formula	symmetry	system	functional	adsorption energy of N by RPBE [eV]
In3O	I-4	(110) surface	ML-RPBE	1.04